| Formula | Symmetry | Case | Method | Site-exchange energy for two neighboring atoms [eV] |
|---|---|---|---|---|
| NbW5Co4 | P4/mmm | Nb and W on each other's sites, charge: 0 | ML-r²SCAN | -0.30 |